According to ML-r2SCAN, the FeSn/GaN(101̄0) contact has an energy per unit interface area of 1.99 J m⁻².